Predictions of a model fitted to DFT for materials that may not exist:

Within ML-DFT (r2SCAN), trigonal H₂IrF₆ (space group P3̄m1) is found to have a predicted band gap with spin-orbit coupling of 0.4 eV.
monoclinic Mn₂Y₃O₇ (space group Cm) was studied in ML-r2SCAN+U, where its predicted band gap with spin-orbit coupling equals 0.5 eV.
Within ML-hybrid DFT (HSE06), monoclinic PdCo₅NbS₇ (space group P2₁/c) is found to have a predicted band gap with spin-orbit coupling of 0.6 eV.
Within ML-r2SCAN+U, rhombohedral FeZn₂PO₆ (space group R3) is found to have a predicted band gap with spin-orbit coupling of 2.5 eV.